At the ML-DFT-r2SCAN level, ZrMn2B2 (space group I4/mmm) shows a volume-normalized absorption cross section of a small nanosphere in water (700–1350 nm) of 4.19 μm²/μm³.

At the ML-DFT-r2SCAN level, Pd15Tl4Se (space group P4/mmm) shows a volume-normalized absorption cross section of a small nanosphere in water (700–1350 nm) of 4.03 μm²/μm³.

At the ML-DFT-r2SCAN level, CaPt2Ga5 (space group Immm) shows a volume-normalized absorption cross section of a small nanosphere in water (700–1350 nm) of 4.17 μm²/μm³.

According to ML-DFT-r2SCAN, Y4MgMn5Ge5C2 (space group P4/nmm) has a volume-normalized absorption cross section of a small nanosphere in water (700–1350 nm) of 4.87 μm²/μm³.

At the ML-DFT-r2SCAN level, Ta2ReC2 (space group I4/mmm) shows a volume-normalized absorption cross section of a small nanosphere in water (700–1350 nm) of 5.71 μm²/μm³.

According to ML-DFT-r2SCAN, La3SnAl (space group Fm-3m) has a volume-normalized absorption cross section of a small nanosphere in water (700–1350 nm) of 5.30 μm²/μm³.

At the ML-DFT-r2SCAN level, SrRuVB2 (space group I-4m2) shows a volume-normalized absorption cross section of a small nanosphere in water (700–1350 nm) of 7.11 μm²/μm³.

According to ML-DFT-r2SCAN, UPd2Al3 (space group P6/mmm) has a volume-normalized absorption cross section of a small nanosphere in water (700–1350 nm) of 5.68 μm²/μm³.

According to ML-DFT-r2SCAN, YScFeB4Te2 (space group P4/mmm) has a volume-normalized absorption cross section of a small nanosphere in water (700–1350 nm) of 5.61 μm²/μm³.

At the ML-r2SCAN+rVV10 level, Lu4NTe2Ru (space group P2/m) shows a volume-normalized absorption cross section of a small nanosphere in water (700–1350 nm) of 7.53 μm²/μm³.

At the ML-DFT-r2SCAN level, Y2Pt4ZnAs3 (space group P-4m2) shows a volume-normalized absorption cross section of a small nanosphere in water (700–1350 nm) of 7.80 μm²/μm³.

At the ML-DFT-r2SCAN level, Zr2Au3Mo (space group Fmmm) shows a volume-normalized absorption cross section of a small nanosphere in water (700–1350 nm) of 4.12 μm²/μm³.